Ag(001) on MoSi-ended Mo3Si(001) (A15 structure); ML-r²SCAN+rVV10 (remark: this method failed a lab check); work of separation 2.49 J/m²